Output of a DFT surrogate for possibly hypothetical materials:

formula & symmetry & functional & remark & result \\
\hline
a-HfO₂–Al₂O₃–B₂O₃–ZrO₂ (67.5 mol% HfO₂, 12.3 mol% Al₂O₃, 10.4 mol% B₂O₃, 9.8 mol% ZrO₂) & - & ML-r²SCAN+rVV10 & a learned potential made the glass & Young's modulus 137 GPa \\
amorphous Sb54Ti23Te6S17 & - & ML-r²SCAN+rVV10 & a learned potential made the glass & mass density 5.47 g cm⁻³ \\
Gd₆MnSi₂S₁₄ & No. 143 & ML-r²SCAN & - & bulk modulus B 68 GPa \\
AuZn on Si(111) & - & ML-r²SCAN with HSE06 band edges & this method failed a lab check & φBn 0.78 eV \\
In0.375Ga0.625As0.125Sb0.875/In0.6875Al0.3125As0.75Sb0.25 on InAs(001) & - & ML-HSE06 with spin–orbit coupling & this method failed a lab check & Ev(In₀.₃₇₅Ga₀.₆₂₅As₀.₁₂₅Sb₀.₈₇₅) - Ev(In₀.₆₈₇₅Al₀.₃₁₂₅As₀.₇₅Sb₀.₂₅) 0.56 eV \\
YInN₂ & No. 33 & ML-r²SCAN & - & bulk modulus B 122 GPa \\
K₉RbSn₃As₆ & No. 64 & ML-r²SCAN & - & electron effective mass m* 0.85 mₑ \\
MoSi₂(110)/GaSe monolayer junction & - & ML-r²SCAN+rVV10 & - & work of adhesion W_adh for rigid separation 0.56 J/m² \\
a-HfO₂-WO₃ (molar ratio 80:20) & - & ML-r²SCAN+rVV10 & a learned potential made the glass & formation energy relative to the pure elements -3.33 eV atom⁻¹ \\
KTaO₃/BaSnO₃ heterojunction (substrate: SrTiO₃(001)) & - & an ML model of a dielectric-dependent hybrid with spin–orbit coupling & this method failed a lab check & Ec(BaSnO₃) - Ec(KTaO₃) -0.29 eV \\
Na8Ba3Sr3Sn4N12 & P2 & ML-DD-r²SCANH with spin-orbit coupling & - & predicted band-gap energy 2.33 eV \\
PtCoO₂/diamond(111) interface & - & ML-r²SCAN with HSE06 band edges & this method failed a lab check & φBn 3.80 eV \\
a-Ge₃₃Se₃₃Sb₂₀Ga₁₄ & - & ML-r²SCAN+D3 & a learned potential made the glass & predicted bandgap without tail states 1.27 eV \\
FeCo₂Pt(118) slab & No. 119 & ML-r²SCAN & - & WF 4.63 eV \\
AlGaP (18.75% Al)/AlGaP (37.5% Al) heterojunction (substrate: GaAs(110)) & - & ML-HSE06 with spin–orbit coupling & this method failed a lab check & Ev(Al₀.₁₈₇₅Ga₀.₈₁₂₅P) - Ev(Al₀.₃₇₅Ga₀.₆₂₅P) 0.11 eV \\
Mg₃Lu₂S₆ & No. 12 & ML-r²SCAN & - & ion-clamped dielectric constant (r²SCAN) 5.44 \\